Surrogate-model predictions

| Crystal | Method | Interface separation energy [J m⁻²] |
|---|---|---|
| HfMo2(100)/Bi(0001) interface | ML-estimated r2SCAN+rVV10 | 2.34 |